Crystal & Space group & Theory & Hole mass [m_e] \\
\hline
C₁₄H₇F₄NO & No. 2 & ML-r2SCAN+rVV10 & 8 \\
BiNSe₃ & No. 12 & ML-r2SCAN+rVV10 & 0.8 \\
RhLa₆I₁₁ & No. 123 & ML-r2SCAN+rVV10 & 1.9 \\
AgBaNpSe3 & Cmcm & ML-r2SCAN+rVV10 & 1.1 \\
ordered BSe₀.₅S₀.₅ & No. 164 & ML-DFT (r2SCAN) & 0.6 \\
CrBr₃O₈H & No. 14 & ML-r2SCAN+U & 9 \\
CoPoP2O7 & C2 & ML-r2SCAN+U & 7 \\
B₉H₈ClCoN₃O₃ & No. 9 & ML-r2SCAN+rVV10 & 15 \\
ordered K₀.₅Li₀.₅PbCl₃ & No. 146 & ML-r2SCAN+rVV10 & 1.5 \\
In32O47S & C2 & ML-DFT (r2SCAN) & 9 \\
Bi15AlZr8O40 & P1 & ML-r2SCAN+U & 3 \\
ArBa₂Ag₂Se₄S & No. 14 & ML-r2SCAN+rVV10 & 0.9 \\
HgCaBr₂ & No. 166 & ML-r2SCAN+rVV10 & 1.3 \\
O₈H₁₆Ag₂N₈Se & No. 2 & ML-r2SCAN+rVV10 & 5 \\
Mg₂Ac₆SiS₂O₁₉ & No. 2 & ML-DFT (r2SCAN) & 4 \\
MgSi₇P₂ & No. 119 & ML-DFT (r2SCAN) & 0.5 \\